Task: estimate the ML-r2SCAN result for the (0 0 1) surface of NaAgSn$_3$ (space group #107).
Answer: surface energy 0.42 J/m²

Task: estimate the ML-r2SCAN+U+rVV10 result for the (02-21) surface of Rb4SrBr6 (space group R-3c).
Answer: surface energy 0.27 J/m²

Task: estimate the ML-r2SCAN+rVV10 result for the (010) surface of AgInTeS (space group Cc).
Answer: surface energy 0.44 J/m²

Q: What does ML-r2SCAN give for the (1 3 0) surface of BaAgScS$_3$ (space group #63)?
A: The surface energy is 0.45 J/m².

Q: What does ML-r2SCAN give for the (10$\bar{1}$4) surface of NaHCl$_2$ (space group #166)?
A: The surface energy is 0.11 J/m².

Task: estimate the ML-r2SCAN+U+rVV10 result for the (11$\bar{2}$0) surface of CuO$_3$ (space group #152).
Answer: surface energy 0.39 J/m²

Task: estimate the ML-r2SCAN result for the (0 0 1) surface of BaCaHf$_2$O$_6$ (space group #123).
Answer: surface energy 1.19 J/m²

Q: What does ML-r2SCAN give for the (1 0 0) surface of AcAgPdSn$_2$ (space group #107)?
A: The surface energy is 0.85 J/m².